Surrogate-model predictions for materials that may not exist

Within ML-r2SCAN meta-GGA, tetragonal samarium orthoantimonate in I41/a, #88 is found to have a hole effective mass along the c axis of 7.3 m_e. trigonal AlBaLiH6 in P321, #150 (temp. 300 K) was studied in ML-r2SCAN meta-GGA, where its heat-capacity-weighted mean anharmonic linewidth relative to frequency (%) equals 2.79. Within ML-r2SCAN meta-GGA, tetragonal Al16Si8Se7S in I-4, #82 is found to have a polaron-renormalized hole effective mass of 0.80 m_e. tetragonal CuPt4Mg5 in P4/mmm, #123 was studied in ML-r2SCAN meta-GGA, where its ε1 at 633 nm equals -13.5. rhombohedral SnKSe in R-3m, #166 was studied in ML-r2SCAN + spin-orbit coupling, where its conduction band spin-splitting energy equals 0.0 meV. Within ML-r2SCAN+U+rVV10, Rb2CsCoBr6 in P-1 is found to have an estimated minimum vertical gap between the valence and conduction bands of 0.98 eV. monoclinic Pu2FrF8 in C2/m, #12 was studied in ML-r2SCAN meta-GGA, where its worst-axis resistivity scaling figure of merit ρ0 × λ equals 333 ×10⁻¹⁶ Ω m². Within ML-r2SCAN+rVV10, Cu2Hg2MgBe3Al2Te10 in C2 is found to have an E_coh of 3.18 eV/atom.